PuCuKTe3 in Cmcm was studied in ML-r²SCAN+rVV10, where its elastic tensor component C12 equals 16 GPa.

Within ML-DFT (r2SCAN), Fe2In2SrBaP8 in I-4 is found to have an elastic tensor component C12 of 42 GPa.

Within ML-DFT (r2SCAN), La2SiO2S3 in P1 is found to have an elastic tensor component C12 of 51 GPa.

Within ML-DFT (r2SCAN), TiLaRbO4 in P4/nmm is found to have an elastic tensor component C12 of 65 GPa.

Within ML-r²SCAN+rVV10, BiCa3As in Pmmn is found to have an elastic tensor component C12 of 21 GPa.

Within ML-DFT (r2SCAN), InZnFe6 in P4/mmm is found to have an elastic tensor component C12 of 137 GPa.

Ga3NiNb2 in P6_3/mmc was studied in ML-DFT (r2SCAN), where its elastic tensor component C12 equals 106 GPa.

Within ML-r²SCAN+rVV10, VTeO in C2/m is found to have an elastic tensor component C12 of 35 GPa.

Within ML-DFT (r2SCAN), Ti3La4Po12 in P-1 is found to have an elastic tensor component C12 of 24 GPa.

Sc6AlGa2Fe6 in P4/mbm was studied in ML-DFT (r2SCAN), where its elastic tensor component C12 equals 64 GPa.

strontium feldspar (Al2SrSi2O8) was studied in ML-DFT (r2SCAN), where its elastic tensor component C12 equals 69 GPa.

GaCuTa4C2 in P-6m2 was studied in ML-DFT (r2SCAN), where its elastic tensor component C12 equals 131 GPa.

RhY2Ge3 in P6/mmm was studied in ML-DFT (r2SCAN), where its elastic tensor component C12 equals 80 GPa.

VZrB2 in Amm2 was studied in ML-DFT (r2SCAN), where its elastic tensor component C12 equals 106 GPa.

Within ML-r²SCAN+rVV10, W2Se3Te in P-6m2 is found to have an elastic tensor component C12 of 47 GPa.

Pt6Ca3Si2 in Im-3m was studied in ML-DFT (r2SCAN), where its elastic tensor component C12 equals 91 GPa.